Properties predicted by machine learning (not calculations)

When Ca4Ta6O19 in I23 is calculated with ML-r²SCAN, the largest longitudinal piezoelectric charge coefficient is 19 pC/N.